Estimated by a model fitted to DFT

tetragonal Zr3Te(110) on tetragonal ScVO4(101) was studied in ML-estimated r2SCAN+rVV10 (remark: this method failed a lab check: work of separation), where its work of separation equals 2.88 J/m².